Rough figures, taken from calculations and perturbed at random.

Turning to vacancy-assisted diffusion of substitutional Mg on Cu sites in fcc copper (#225), the approximate r2SCAN max. ETS over solute jumps amounts to 0.17 eV.
Using approximate r2SCAN, we find that the max. ETS over solute jumps for vacancy-assisted diffusion of substitutional C on O sites in bixbyite scandium oxide (#206, q=0) is 2.36 eV.
For vacancy-assisted diffusion of substitutional B on Si sites in diamond-cubic silicon (#227, q=0, unpaired electrons: 1), the max. ETS over solute jumps at the approximate r2SCAN level of theory is about 1.8 eV.
The max. ETS over solute jumps that approximate r2SCAN assigns to vacancy-assisted diffusion of substitutional Ag on Cu sites in fcc copper (#225) is about 0.93 eV.
Based on approximate r2SCAN, the max. ETS over solute jumps for vacancy-assisted diffusion of substitutional Li on Mg sites in rocksalt magnesium oxide (#225, q=-3) (remark: The guest and the vacancy have formal charges of one sign, so they may repel, and be kept together only by the definition) is estimated at about 1.13 eV.
With exchange and correlation described by approximate r2SCAN, the max. ETS over solute jumps for vacancy-assisted diffusion of substitutional Cu on W sites in bcc tungsten (#229) is about 1.04 eV.
The approximate r2SCAN max. ETS over solute jumps for vacancy-assisted diffusion of substitutional N on O sites in rhombohedral lithium tantalate (#161, q=+1) is 1.5 eV.
In this work, the max. ETS over solute jumps for vacancy-assisted diffusion of substitutional O on N sites in zincblende boron nitride (#216, q=+2) (remark: The guest and the vacancy have formal charges of one sign, so they may repel, and be kept together only by the definition) at the approximate HSE06 level is about 5.8 eV.
The value we adopt for the approximate r2SCAN max. ETS over solute jumps of vacancy-assisted diffusion of substitutional Mo on Nb sites in bcc niobium (#229) is 1.26 eV.
In the approximate r2SCAN description of vacancy-assisted diffusion of substitutional B on Ga sites in β-gallium oxide (#12, q=-3), the max. ETS over solute jumps is 2.07 eV.
The approximate r2SCAN max. ETS over solute jumps for vacancy-assisted diffusion of substitutional Au on Ta sites in bcc tantalum (#229) is about 1.53 eV.
Note on vacancy-assisted diffusion of substitutional Cl on Te sites in zincblende cadmium telluride (#216, q=+3) (remark: The guest and the vacancy have formal charges of one sign, so they may repel, and be kept together only by the definition; The lowest form's or the saddle's largest moves, in the smaller cell and then in HSE06, add up to over 0.8 Å, so HSE06's value is less sure): max. ETS over solute jumps with approximate r2SCAN is about 0.42 eV.
Approximate HSE06 predicts the max. ETS over solute jumps for N migration by the vacancy mechanism in SnO (P4/nmm, tetragonal, on O's site, paired with a vacancy of O, charge -1) (remark: In r2SCAN, at the highest saddle, a mostly filled level lies 0.15 eV above the host's conduction edge, so with that method's gap the defect may not hold this charge there) to be about 1.8 eV.
Property: max. ETS over solute jumps; system: vacancy-assisted diffusion of substitutional Mg on La sites in hexagonal lanthanum oxide (#164, q=-4) (remark: The guest and the vacancy have formal charges of one sign, so they may repel, and be kept together only by the definition); approximate r2SCAN value: about 0.87 eV.
This section concerns S migration by the vacancy mechanism in Si2N2O (Cmc21, orthorhombic, on N's site, paired with a vacancy of N, charge +2) (remark: At the highest saddle the closed shell isn't the lowest electronic state), whose max. ETS over solute jumps in approximate r2SCAN is 4.50 eV.
The approximate HSE06 data give the max. ETS over solute jumps for vacancy-assisted diffusion of substitutional Ge on Sc sites in bixbyite scandium oxide (#206, q=-2) as 2.3 eV.
The short answer is that the approximate r2SCAN max. ETS over solute jumps for vacancy-assisted diffusion of substitutional Be on Zn sites in zincblende zinc selenide (#216, q=-2) is about 1.66 eV.
